orthorhombic SrCa$_2$O$_3$ (011) (space group #70), from the bulk band edges | ML-hybrid DFT (HSE06) | ionization potential: 4.56 eV
Au$_2$Ga contact to InAlP$_2$(001) | ML-r²SCAN with HSE06 band edges (remark: this method failed a lab check) | electron barrier: 1.31 eV
perovskite cadmium metastannate | ML-DFT (r2SCAN) | hole mass: 3.23 m_e
rhombohedral Pt$_3$Ca$_2$As (space group #166) | ML-DFT (r2SCAN) | plasma frequency: 5.11 eV
orthorhombic ZnCaBr$_4$ (011) (space group #62) | ML-r²SCAN+rVV10 | surface energy: 0.24 J/m²
Zr$_2$SiYTe$_2$ homobilayer | ML-r²SCAN+rVV10 (remark: this method failed a lab check) | work of separation: 0.396 J/m²
orthorhombic Cu$_9$Mg$_2$GeTe$_8$Se$_4$ (space group #38) | ML-DFT (r2SCAN) | bulk modulus: 55 GPa
orthorhombic IrPtBi$_2$Se$_2$ (space group #47) | ML-hybrid DFT (HSE06) | estimated band gap: 0.00 eV
monoclinic CrAgBaSe$_3$ (space group #11) | ML-hybrid DFT (HSE06) | estimated band gap: 1.06 eV
amorphous Al45Mg38Hf17 oxide | ML-r²SCAN+rVV10 (remark: a learned potential made the glass) | density: 4.54 g/cm³
monoclinic Zn$_2$Si$_2$AsP$_3$ (space group #5), substitutional C impurity at the P site, in the growth environment that most promotes this defect | ML-r²SCAN with HSE06 band edges (remark: further charges may be stable) | formation energy with Fermi level in mid gap: 1.50 eV
tetragonal Ir$_2$Zr$_3$C$_2$N$_3$ (112) (space group #139) | ML-DFT (PBEsol) | work function: 3.85 eV
CuPtSe3 (space group C2/m) | ML-DFT (r2SCAN) | energy of formation: -0.27 eV per atom
vanadium(100) [Im$\bar{3}$m] contact on Bi$_2$MoO$_6$(100) [Pca2$_1$] | ML-r²SCAN+rVV10 with HSE06 band edges (remark: this method failed a lab check) | electron barrier: 0.26 eV
amorphous As oxynitride with 27% N | ML-DFT (r2SCAN) (remark: a learned potential made the glass) | estimated gap with tail states: 2.43 eV
rhombohedral Tc$_{23}$Ti$_3$Si$_3$ (space group #160) | ML-DFT (r2SCAN) | bulk modulus: 284 GPa
rhombohedral As$_4$Pd$_3$Pt$_3$Se$_2$O$_2$ (space group #160) | ML-r²SCAN+rVV10 | bulk modulus: 76 GPa
tetragonal Cu$_3$SbS$_4$ (space group #121), migration of the Cu vacancy, path: the easiest | ML-r²SCAN on a learned potential's paths | migration barrier: 0.90 eV
orthorhombic B$_4$SeS$_5$ (space group #23) | ML-HSE06 with spin-orbit coupling where it matters, averaged at 300 K, over all directions | mean hole mass in HSE06: 0.77 mₑ
rhombohedral copper dioxide (CuO$_2$) (space group #166), (01$\bar{1}$5) slab | ML-DFT (r2SCAN) | work function: 6.32 eV
tetragonal BeCN$_2$ (space group #122), substitutional Al impurity at the Be site | ML-DD-RSH-CAM (remark: further charges may be stable) | transition level above valence band (+1/0): 4.90 eV
a-SiO$_2$–SrO–Al$_2$O$_3$ (67.4 mol% SiO$_2$, 23.9 mol% SrO, 8.7 mol% Al$_2$O$_3$) | ML-DFT (r2SCAN) (remark: a learned potential made the glass) | formation energy: -3.07 eV/atom
tetragonal Ga$_2$InSc$_2$ (201) (space group #127) | ML-DFT (r2SCAN) | work function: 4.13 eV
ErCuW2O8 (space group P-1), (120) surface | ML-DFT (r2SCAN) (remark: 4f levels left out) | ionization potential: 5.61 eV
hexagonal SnNiCa (11$\bar{2}$1) (space group #189) | an ML model of the study of adsorption in HSE06+D4 (starting from r²SCAN's structures) | adsorption energy of NH3 by HSE06+D4: -0.99 eV
a-Al$_{18}$As$_{33}$Sb$_4$Te$_{20}$Se$_{25}$ (at.%) | ML-r²SCAN+D3 (remark: a learned potential made the glass) | formation energy: -0.26 eV/atom
rhombohedral Zn$_8$IrSc$_3$ (space group #160) | ML-DFT (r2SCAN) | shear modulus: 68 GPa
a-GeO$_2$–Ta$_2$O$_5$–MgO (70.7 mol% GeO$_2$, 22 mol% Ta$_2$O$_5$, 7.3 mol% MgO) | an ML model of a learned potential | density: 4.72 g/cm³
trigonal In$_3$AgLa$_6$Se$_{14}$ (01$\bar{1}$1) (space group #143) | ML-DFT (r2SCAN) | surface energy: 0.55 J/m²
Pnma Co2Si(001) on P63mc GaN(0001)A | ML-r²SCAN+rVV10 (remark: this method failed a lab check) | work of separation: 3.28 J/m²
tetragonal YLi$_2$Si$_2$ (space group #139), neutral missing Si atom, at the Si-rich extreme | ML-DFT (r2SCAN) | defect formation energy: 2.02 eV
a-Al$_2$O$_3$–SiO$_2$–SrO (29.9 mol% Al$_2$O$_3$, 48.1 mol% SiO$_2$, 22.1 mol% SrO) | ML-r²SCAN with HSE06's shift (remark: a learned potential made the glass; this method failed a lab check) | estimated Tauc gap: 6.16 eV